Estimates from a network trained on simulations (not calculations)

When Cd2Na3RbSb2H2S8 (R3, #146) is calculated with ML-r2SCAN+rVV10 and r2SCAN, the highest polar longitudinal optical phonon frequency is 1886 cm-1. We ran ML-r2SCAN on NbLuSe4 (C2/c, #15) and found that its highest polar longitudinal optical phonon frequency is 300 cm-1. We ran ML-r2SCAN+rVV10 and r2SCAN on GeAs2O4 (P1, #1) and found that its highest polar longitudinal optical phonon frequency is 856 cm-1. We ran ML-r2SCAN on NaGa(CO3)(OH)2 (Imma, #74) and found that its highest polar longitudinal optical phonon frequency is 3689 cm-1. We ran ML-r2SCAN and r2SCAN+rVV10 on CaP2S4 (P1, #1) and found that its highest polar longitudinal optical phonon frequency is 581 cm-1. When GaMgO3 (R-3, #148) is calculated with ML-r2SCAN+U, the highest polar longitudinal optical phonon frequency is 713 cm-1. When KGaP4O12 (C2/m) is calculated with ML-r2SCAN, the highest polar longitudinal optical phonon frequency is 1357 cm-1. We ran ML-r2SCAN+rVV10 and HSE06 on Sr2CaF6 (P-1, #2) and found that its highest polar longitudinal optical phonon frequency is 444 cm-1.